Q: What does ML-r²SCAN give for Ce1 Eu3 O6 (R-3, #148)?
A: The resistivity–mean free path product along the worst axis is 187 ×10⁻¹⁶ Ω m².

Q: What does ML-r²SCAN+rVV10 with HSE06 band edges give for MoS<sub>2</sub>(0001) (R3m) with a Zr(0001) (P6<sub>3</sub>/mmc) overlayer, coincidence cell 2 (remark: this method failed a lab check)?
A: The φ<sub>Bp</sub> is 0.76 eV.

Task: estimate the ML-r²SCAN result for B3 Co1 V1 (Cmcm, #63).
Answer: interband contribution to ε<sub>2</sub> at 0.75 eV 39.6

Q: What does ML-r²SCAN+rVV10 give for CaAgSeF (R-3m)?
A: The cohesive energy E<sub>c</sub> is 4.42 eV atom⁻¹.